Rough figures, taken from calculations and perturbed at random.

Turning to migration of the Ru_Co–V_Co pair in fluorite-type cobalt disilicide, the approximate r²SCAN Em (3D) amounts to about 2.5 eV.
Turning to migration of the Sn interstitial in α-quartz silica (charge state +2) (remark: The lowest form's or the saddle's largest moves, in the smaller cell and then in HSE06, add up to over 0.8 Å, so HSE06's value is less sure), the approximate r²SCAN migration barrier along [0 0 1] amounts to about 0.24 eV.
Entry for migration of the He interstitial in tetragonal strontium titanate (charge state 0): approximate HSE Em (3D) = 0.8 eV.
Approximate r²SCAN predicts the Em (3D) for Sn migration by the vacancy mechanism in ZnTe (F-43m, zinc-blende, on Zn's site, paired with a vacancy of Zn, charge 0) to be about 1.22 eV.
For the Em (3D) for migration of the Zr interstitial in fluorite-type calcium fluoride (charge state +2, unpaired electrons: 2) (remark: r2SCAN's barrier changed by -0.58 eV from the smaller supercell to the larger, so it may not be converged in the cell's size; The lowest form's or the saddle's largest moves, in the smaller cell and then in HSE06, add up to over 0.8 Å, so HSE06's value is less sure), the approximate r²SCAN value is 3.1 eV.
Checked the approximate r²SCAN migration barrier in the (1̄ 0 2) plane for migration of the Ca interstitial in monoclinic zirconia (charge state +2) and got 1.9 eV.
With exchange and correlation described by approximate HSE, the migration barrier along [0 1 0] for migration of the Al interstitial in orthorhombic yttrium fluoride (charge state +1) is 0.53 eV.
Checked the approximate HSE Em (3D) for migration of the K interstitial in ZnSe (zinc selenide) (charge state +1) and got about 0.6 eV.
Our approximate r²SCAN estimate of the migration barrier along [0 0 1] for migration of the Cr interstitial in β-silicon nitride (charge state +1, unpaired electrons: 5) is about 0.22 eV.
Based on approximate HSE, the Em (3D) for migration of the Ge interstitial in AlAs (aluminum arsenide) (charge state 0) is estimated at 0.8 eV.
When migration of the Fe interstitial in 3C-silicon carbide (charge state +2) (remark: At the highest saddle the closed shell isn't the lowest electronic state; If the spin changes on the way, to 4 unpaired electrons, the barrier in r2SCAN could be as low as 2.76 eV; If the spin changes on the way, to 4 unpaired electrons, the barrier in HSE06 could be as low as 2.55 eV; If the spin changes on the way, to 2 unpaired electrons, the barrier in r2SCAN in the smaller cell could be as low as 2.86 eV) is treated with approximate r²SCAN, the Em (3D) is 3.40 eV.
System: migration of the He interstitial in hexagonal lanthanum oxide (charge state 0) (remark: The lowest form's or the saddle's largest moves, in the smaller cell and then in HSE06, add up to over 0.8 Å, so HSE06's value is less sure); functional: approximate HSE; migration barrier in the (0 0 1) plane: about 1.33 eV.
For migration of the P interstitial in GaSb (gallium antimonide) (charge state -1) (remark: The final single points moved r2SCAN's barrier by +0.25 eV, so it depends on the k-points, or on which electronic state a run finds), we find the approximate r²SCAN Em (3D) to be 0.49 eV.
Within approximate HSE, the Em (3D) for F migration by the interstitial mechanism in GaSb (F-43m, zinc-blende, charge -1) comes to about 0.84 eV.
For the migration barrier in the (0 0 1) plane for migration of the Cl interstitial in bulk 2H-molybdenum disulfide (charge state -1) (remark: r2SCAN's barrier changed by -0.26 eV from the smaller supercell to the larger, so it may not be converged in the cell's size), the approximate HSE value is 1.13 eV.
In approximate HSE, the migration barrier along [0 0 1] associated with migration of the W interstitial in zircon-type hafnium silicate (charge state +6) is 1.13 eV.
The approximate r²SCAN Em (3D) for migration of the Mn interstitial in bixbyite scandium oxide (charge state +3, unpaired electrons: 4) is about 0.94 eV.
Note on migration of the Fe interstitial in β-silicon nitride (charge state +1, unpaired electrons: 3): migration barrier along [0 0 1] with approximate r²SCAN is about 0.20 eV.
